Surrogate-model predictions for materials that may not exist:

[ML-r2SCAN+rVV10 with HSE06 band edges] LaTaO4 (100)/SrSiO3 (10-1): valence-band edge of LaTaO4 above that of SrSiO3 = 0.70 eV
[ML-r2SCAN] non-crystalline Si0.84La0.16O1.469N0.301 (remark: a learned potential made the glass): predicted E_g (with band tails) = 3.60 eV
[ML-r2SCAN+U] tetragonal MnSnGeO6 (space group P42nm): effective mass of electrons = 0.91 m_0
[ML-r2SCAN+rVV10 with HSE06 band edges] interface between Sb (0001) and Hf-terminated SrHfO3 (010): n-type Schottky barrier height = 3.36 eV
[ML-r2SCAN+rVV10] CoFeC (space group Fmmm): shear modulus = 109 GPa
[ML-r2SCAN+rVV10] Pd (111) grown on PbS (111), fit 4 (remark: this method failed a lab check): interface separation energy = 1.28 J m-2
[ML-r2SCAN+rVV10 with HSE06 band edges] monolayer MoS2 on Tl(0001) (remark: this method failed a lab check): n-type Schottky barrier height = 0.22 eV
[ML-r2SCAN] AuHf deposited on a-Al2O3, with 7 interfacial O atoms per nm² (remark: a learned potential made the glass): unrelaxed W_sep = 3.58 J m-2
[ML-r2SCAN] orthorhombic SrBaFeAlO5 (space group Pnma): B_0 = 113 GPa
[ML-r2SCAN] orthorhombic RbAlSiO4(100) surface (space group Pnma): valence band maximum below the vacuum level = 4.98 eV
[ML-r2SCAN+rVV10] non-crystalline Ga18Ge52As21Te9 (at.%) (remark: a learned potential made the glass): formation energy per atom (E_form) = 0.04 eV per atom
[ML-r2SCAN] AlV2Bi (space group Ama2): B_0 = 82 GPa